Approximate values from a learned model for real and hypothetical materials

ML-DFT (r2SCAN) predicts that rhombohedral Bi1 Cl6 Lu1 [No. 148] has an electronic permittivity by r2SCAN of 3.43.
ML-DFT (r2SCAN) gives hexagonal As1 Pt1 Sm1 [No. 194] a phonon-limited resistivity at 300 K of 51 μΩ cm.
ML-r2SCAN with HSE06 band edges predicts that a Mn_Mo center in tetragonal Ca1 Mo1 O4 [No. 88] (remark: further charges may be stable) has a transition level above valence band (+1/0) of 1.55 eV.
ML-HSE06 + spin-orbit coupling predicts that the junction between In0.125Al0.875As0.3125Sb0.6875 and In0.3125Ga0.6875As0.25Sb0.75 on a (110) In0.75Ga0.25As substrate (remark: this method failed a lab check) has a hole barrier from the first layer into the second of -0.51 eV.